Q: What does ML-r2SCAN meta-GGA give for CoCr2Ge in P4_2/mmc?
A: The plasma energy ħω_p is 2.9 eV.